Values estimated by a neural network for materials that may not exist

formula; space group; theory; surface formation energy [J m⁻²]
(104) ZnFe12Si6Ge6Au surface; P4/mmm; ML-r²SCAN; 1.3